Output of a DFT surrogate for known or invented materials

Hg2CdZnTe4 in I-42m by ML-r2SCAN+rVV10 -> modulus of elasticity in tension 41.8 GPa
ScGa3 in Cmcm by ML-r2SCAN+rVV10 -> crystal binding energy relative to isolated atoms 3.85 eV atom⁻¹